Task: estimate the ML-r2SCAN + spin-orbit coupling result for ThMgZrPoRh (space group I-4).
Answer: r2SCAN E_g w/ SOC 0.3 eV

Task: estimate the ML-r2SCAN + spin-orbit coupling result for Cs2LiScAt6 (space group Fm-3m).
Answer: r2SCAN E_g w/ SOC 1.5 eV

Q: What does ML-r2SCAN + spin-orbit coupling give for YMgH4Pb2I6 (space group C2/m)?
A: The r2SCAN E_g w/ SOC is 1.6 eV.

Task: estimate the ML-r2SCAN + spin-orbit coupling result for Au4Mo4YbLa3O24 (space group C2/m).
Answer: r2SCAN E_g w/ SOC 1.0 eV

Task: estimate the ML-r2SCAN + spin-orbit coupling result for C8H12Cl3P5Os (space group C2/c).
Answer: r2SCAN E_g w/ SOC 2.6 eV

Q: What does ML-r2SCAN + spin-orbit coupling give for ZnCd2MgSe4 (space group I-4)?
A: The r2SCAN E_g w/ SOC is 1.6 eV.

Q: What does ML-r2SCAN + spin-orbit coupling give for LiNa2RbBr4 (space group Cmcm)?
A: The r2SCAN E_g w/ SOC is 4.9 eV.

Q: What does ML-r2SCAN + spin-orbit coupling give for Li3TlO2 (space group Pnma)?
A: The r2SCAN E_g w/ SOC is 2.4 eV.